Estimates, from a fitted model

Columns: ML-estimated index n; ML-estimated static dielectric constant; ML-estimated shear modulus [GPa]
B5 Cu1 La1 O10 1.74 7.5 61
hexagonal Cl3 Pd1 Rb1 (#194) 1.89 6.1 7.5
(NH4)2PdCl6 1.77 4.93 7.5
Al1 Dy1 H2 O9 S1 Sr2 1.72 10.6 45.2
Ba1 Fe1 Gd1 Mn1 S5 2.84 20.8 30.2
monoclinic H12 Li2 O14 Sr1 Te2 (#14) 1.62 8.0 23.7
K2AsO6 1.55 6.7 13.3
CdGe0.2Sn0.8P2 3.31 12.9 32.0
Ba1 O2 Pb1 2.28 26.5 24.4
Ba2 O12 Rb2 S3 1.58 8.1 18.8
Ag1 Fe1 H1 O5 V1 2.21 12.9 29.3
La1 O6 Rb1 Si2 1.66 9.0 31.6
FeH4(FO)2 1.51 6.2 20.4
Na3Mg2TaBN5 2.05 13.1 41.9
TiS1.4O0.6 3.31 49.5 34.2
Mo3S7Cl3.95I0.05 2.43 6.8 8.8
HgI1.94Br0.06 2.45 11.4 6.2
Ag2 O2 Sr1 2.27 14.1 26.5
H8 I6 N2 Te1 2.27 7.3 5.3
Ba3 Br18 Cs6 La2 1.71 7.7 7.3
I3 Sc1 2.30 7.4 9.2
BaDy3O9 1.91 14.1 54
Mn2 O12 Rb2 Te3 1.89 11.7 44.2
Ge2 H2 S5 2.12 6.5 9.0
As2 Mg1 O6 1.83 9.6 89
Mg2.79Fe0.21P2O8 1.56 6.0 54
As3 Cu2 F13 K2 O4 1.44 4.95 14.0
Ag1 Li1 Mo1 O4 1.98 8.0 16.3
triclinic F2 O3 Se2 (#2) 1.76 8.8 12.4
H6 Ir1 O6 Rb2 1.70 7.0 13.3
Ba2 Ga4 Ge4 Mo1 O18 1.77 10.0 35.3
Na3 O9 Sb1 Sc2 Si1 1.75 11.6 54